## Ge(100) covered by ZrIr<sub>2</sub>
ML-r2SCAN meta-GGA results
areal energy density of the interface: 0.69 J/m^2